Estimated by a model fitted to DFT

GaN [P63mc], S migration by the interstitial mechanism, wurtzite, charge -2; ML-predicted hybrid DFT (HSE06); migration barrier 1.34 eV
monoclinic hafnium oxide [P2₁/c, No. 14], Ag–Al defect pair (Ag_Hf–Al_Hf); estimated hybrid DFT (HSE06); binding energy (positive if they attract) (Ag_Hf(0) + Al_Hf(-1) → Ag_Hf–Al_Hf(-1)) 1.16 eV
monoclinic zirconia [P2₁/c, No. 14], As–Na defect pair (As_O–Na_Zr); surrogate hybrid DFT (HSE06); binding energy (positive if they attract) (As_O(+5) + Na_Zr(-1) → As_O–Na_Zr(+4)) 4.39 eV
Si [Fd-3m], Fe migration by the interstitial mechanism, diamond-cubic, charge +2; estimated hybrid DFT (HSE06); migration barrier 0.87 eV
quartz (silica) [P3₂21, No. 154], Al–Li defect pair (Al_Si–Liᵢ); estimated hybrid DFT (HSE06) (remark: shallow levels aren't counted); transition level above valence band (+1/0) 0.31 eV
w-aluminum nitride, Mg–Fe defect pair (Mg_Al–Feᵢ); surrogate hybrid DFT (HSE06); binding energy (positive if they attract) (Mg_Al(-1) + Fe_i(+2) → Mg_Al–Fe_i(+1)) 1.54 eV
HZO (HfZrO₄) [Pc, No. 7], In–vacancy defect pair (In_Hf–V_Zr), an ordered alloy; surrogate hybrid DFT (HSE06); binding energy (positive if they attract) (In_Hf(-1) + v_Zr(-4) → In_Hf–v_Zr(-5)) -0.41 eV
beta-silicon carbide, Ge–vacancy defect pair (Ge_Si–V_C); ML-hybrid DFT (HSE06); binding energy (positive if they attract) (Ge_Si(0) + v_C(0) → Ge_Si–v_C(0)) 0.45 eV
corundum (alumina), Mg–Sc defect pair (Mg_Al–Sc_Al); estimated hybrid DFT (HSE06); binding energy (positive if they attract) (Fermi level at the valence band's top) 0.1 eV
bixbyite In2O3 [Ia-3], interstitial Fe next to interstitial Mn; estimated hybrid DFT (HSE06) (remark: shallow levels aren't counted); transition level above valence band (+2/+1) 2.01 eV